Surrogate-model predictions

Crystal & Functional & Remark & Work of separation [J/m²] \\
\hline
CuGaSe$_2$ (110)/Ga$_2$Se$_3$ (010) & surrogate r2SCAN+rVV10 & - & 1.1 \\
HoRh (100)/HfSiO$_4$ (101) & surrogate r2SCAN+rVV10 & this method failed a lab check: work of separation & 2.1 \\
P-62m CaP(10-10) on P-421m BaSe3(101) & surrogate r2SCAN+rVV10 & - & 1.2 \\
LaMg$_2$ (111)/YSi (001) & surrogate r2SCAN+rVV10 & - & 1.7 \\
I4/mmm TiGa3(112) on P4/mmm CoPt(101) & surrogate r2SCAN+rVV10 & - & 3.9 \\
TaRu (101)/ZnSe (110) & surrogate r2SCAN+rVV10 & this method failed a lab check: work of separation & 1.9 \\
Fm-3m VN(100) on Pnma CaH2(011) & surrogate r2SCAN+rVV10 & this method failed a lab check: work of separation & 1.6 \\
NbB$_2$ (10$\bar{1}$1)/BiSe$_2$ (100) & surrogate r2SCAN+rVV10 & this method failed a lab check: work of separation & 1.4 \\
Zr$_3$Si (100)/LiPb (10$\bar{1}$1) & surrogate r2SCAN+rVV10 & - & 2.2 \\
MgB$_2$ (0001)/LiCl (100) & surrogate r2SCAN+rVV10 & this method failed a lab check: work of separation & 0.3 \\
P4/nmm AgLaOS(001) on Pnma LaYO3(100) & surrogate r2SCAN+rVV10 & - & 1 \\
IrSi (011)/HfH$_2$ (101) & surrogate r2SCAN+rVV10 & - & 3.1 \\
Sn(100) on SrVO3(110) (cubic perovskite structure) & surrogate r2SCAN+rVV10 & this method has passed no lab check, and failed one on pairs that react & 0.6 \\
Ti$_2$GaC (0001)/TbHg (100) & surrogate r2SCAN+rVV10 & - & 3.3 \\
P63/mcm Ta5N6(0001) on P-3m1 MgO2H2(0001) & surrogate r2SCAN+rVV10 & this method failed a lab check: work of separation & 2 \\
HfSi (210)/SiO$_2$ (001) (P4$_3$2$_1$2) & surrogate r2SCAN+rVV10 & this method failed a lab check: work of separation & 2.3 \\